Estimated by a model fitted to DFT

Crystal	Method	Remark	Result
α-CdP₂(100) covered by rhombohedral Bi(011̄2)	ML-predicted r2SCAN+rVV10	this method failed a lab check: work of separation	work per unit area to separate the interface into two free surfaces 0.6 J m⁻²
Pm-3m HoRh(110) on P-3m1 Ba3MgNb2O9(11-20)	ML-predicted r2SCAN+rVV10	this method failed a lab check: work of separation	work per unit area to separate the interface into two free surfaces 1.78 J m⁻²
tetragonal ZrO₂(101) covered by monoclinic TaSe₃(101̄)	ML-predicted r2SCAN+rVV10	this method failed a lab check: work of separation	work per unit area to separate the interface into two free surfaces 0.29 J m⁻²
hexagonal VB₂(101̄1) covered by hexagonal Mg(101̄0)	ML-predicted r2SCAN+rVV10	-	work per unit area to separate the interface into two free surfaces 2.17 J m⁻²
rhombohedral RbSmS₂(0001) covered by orthorhombic YGe₃(001)	ML-predicted r2SCAN+rVV10	this method failed a lab check: work of separation	work per unit area to separate the interface into two free surfaces 0.29 J m⁻²
bcc Ra(100) covered by B2 TiTc(110)	ML-predicted r2SCAN+rVV10	-	work per unit area to separate the interface into two free surfaces 1.49 J m⁻²
orthorhombic Pd₃Te₂(021) covered by orthorhombic ZrPtGe(101)	ML-predicted r2SCAN+rVV10	-	work per unit area to separate the interface into two free surfaces 2.8 J m⁻²
tetragonal LaOF(001) covered by cubic LuNiSb(100)	ML-predicted r2SCAN+rVV10	-	work per unit area to separate the interface into two free surfaces 1.32 J m⁻²
cubic NbC(100) covered by hexagonal NbSi₂(101̄0)	ML-predicted r2SCAN+rVV10	-	work per unit area to separate the interface into two free surfaces 2.4 J m⁻²
tetragonal Ti₅Te₄(110) covered by hexagonal Re(101̄0)	ML-predicted r2SCAN+rVV10	-	work per unit area to separate the interface into two free surfaces 2.03 J m⁻²
tetragonal CaMoO₄(101) covered by tetragonal FePt(100)	ML-predicted r2SCAN+rVV10	this method failed a lab check: work of separation	work per unit area to separate the interface into two free surfaces 0.93 J m⁻²
Im-3m Ta(110) on P6/mmm SrAg5(11-21)	ML-predicted r2SCAN+rVV10	-	work per unit area to separate the interface into two free surfaces 2.7 J m⁻²
tetragonal AcOCl(001) covered by tetragonal Nb₄N₅(001)	ML-predicted r2SCAN+rVV10	this method failed a lab check: work of separation	work per unit area to separate the interface into two free surfaces 0.45 J m⁻²
tetragonal Si₃Ge(110) [diamond structure (100)] covered by cubic YN(100)	ML-predicted r2SCAN+rVV10	-	work per unit area to separate the interface into two free surfaces 1.6 J m⁻²
Nb₂O₅(110)–CuPd(110) interface	ML-predicted r2SCAN+rVV10	this method failed a lab check: a work of adhesion's change between two substrates	reversible work per unit area to separate the interface into two free surfaces 1.13 J m⁻²
Fm-3m LaSe(100) on Cmcm ZrSi2(021)	ML-predicted r2SCAN+rVV10	-	work per unit area to separate the interface into two free surfaces 1.53 J m⁻²